Surrogate-model predictions for known or invented materials (not first-principles results).

Crystal	Functional	Remark	Work of separation [J/m²]
Bi(0001) on Nb2C(0001) (anti-CdI2 structure)	ML-r²SCAN+rVV10	this method failed a lab check	1.87
Sn(100)/Ta₂Si(112) stack	ML-r²SCAN+rVV10	this method failed a lab check	2.42
Sc(0001)/corundum-structured Al₂O₃(112̄0) stack	ML-r²SCAN+rVV10	this method failed a lab check	2.51
V(110) on NaF(110) (rock salt structure)	ML-r²SCAN+rVV10	this method failed a lab check	1.00